{"compound": "amorphous Ge32Zr68", "method": "ML-r2SCAN+rVV10", "remark": "a learned potential made the glass", "formation energy [eV/atom]": -0.55}
{"compound": "Cu4AuSn", "space_group": "F-43m", "method": "ML-DFT (r2SCAN)", "bulk modulus [GPa]": 137}